formula & space group & system & method & remark & result \\
\hline
orthorhombic Hf2N2S & Immm, orthorhombic & vanadium-on-Hf substitution & ML-r2SCAN with HSE06 band edges & further charges may be stable & (+1/0) defect level above the top of the valence band 1.04 eV \\
tetragonal yttrium magnesium silicide (Y2Mg11Si) & P4/nmm, tetragonal & - & ML-r2SCAN meta-GGA & - & B_0 44.1 GPa \\